Approximate values from a learned model for materials that may not exist.

With ML-r2SCAN+rVV10, we obtain for LaCoGa2Te (P4/mmm) an interband ε2 (3 eV) of 19.2.

With ML-r2SCAN meta-GGA, we obtain for Ca5Zn3AgAu (P4/mmm) an interband ε2 (3 eV) of 6.02.

With ML-r2SCAN meta-GGA, we obtain for Li3Sn2 (P21/m) an interband ε2 (3 eV) of 16.6.

Calculations on Sc5Ag4Al (P4/mmm) with ML-r2SCAN meta-GGA yield an interband ε2 (3 eV) of 8.2.

Calculations on Mg3In2IrAu6 (I-42m) with ML-r2SCAN meta-GGA yield an interband ε2 (3 eV) of 9.1.

Calculations on BaNiCuZn (R3m) with ML-r2SCAN meta-GGA yield an interband ε2 (3 eV) of 7.37.

With ML-r2SCAN meta-GGA, we obtain for PtCo4AlP (P4/mmm) an interband ε2 (3 eV) of 13.0.

Calculations on ZrTiInN (P-3m1) with ML-r2SCAN meta-GGA yield an interband ε2 (3 eV) of 13.1.